cesium bismuth oxide Cs$_{2}$Bi$_{5}$O$_{10}$ (Amm2, #38)
functional: ML-r2SCAN
estimated band gap: 0.00 eV

Ag$_{2}$Ba$_{2}$S$_{2}$Se (C2/m, #12)
functional: ML-r2SCAN+rVV10
estimated band gap: 1.56 eV